Machine-learning estimates for known or invented materials

ML-HSE06 + spin-orbit coupling run on GaSb/In₀.₆₈₇₅Ga₀.₃₁₂₅As₀.₇₅Sb₀.₂₅ heterojunction grown on GaSb(001) (remark: this method failed a lab check) finished: valence band offset of GaSb with respect to In₀.₆₈₇₅Ga₀.₃₁₂₅As₀.₇₅Sb₀.₂₅ = 0.32 eV
ML-HSE06 + spin-orbit coupling run on InₓGa₁₋ₓAs (x = 0.875)/In₀.₆₈₇₅Al₀.₃₁₂₅As₀.₈₇₅Sb₀.₁₂₅ heterojunction grown on InAs(001) (remark: this method failed a lab check) finished: valence band offset of In₀.₈₇₅Ga₀.₁₂₅As with respect to In₀.₆₈₇₅Al₀.₃₁₂₅As₀.₈₇₅Sb₀.₁₂₅ = -0.01 eV